Estimates, from a fitted model

# ML-estimated volume per atom [Å³]; ML-estimated enthalpy of formation [eV/atom]; ML-estimated point of fusion [K]
LiAg2SbSe3: 23, -0.44, 770
Cs2SbNb6Cl15O3: 24, -1.8, 848
LaSrAgS3: 24, -1.9, 1553
LiH2TlO3: 10.4, -1.2, 756
F7NbRb2: 17.3, -3.3, 709
Cd2H14C5N2Cl4: 11.8, -0.33, 436
CaCo2F6: 12.8, -2.9, 1302
Fe2Ge: 12.3, -0.08, 1242
BiNi6OH5: 9.0, -0.19, 913
SrZr4(VO4)6: 16.1, -2.9, 1627
Ca2DyC10IO10: 15.9, -1.4, 1142
CsCrP2O7: 14.1, -2.5, 1476
Y23Gd6C: 32, -0.14, 1492
Ga2Cd3Cl8: 27, -1.2, 529
Ce3MnInS7: 23, -1.9, 1708
CuSb3 (Im-3): 28, 0.00, 683